Machine-learning estimates, not calculations

According to ML-predicted r2SCAN+rVV10, HfN(100) [Fm-3m] on an Ir₂Si(001) [Pnma] substrate has a work of separation of 3.32 J/m².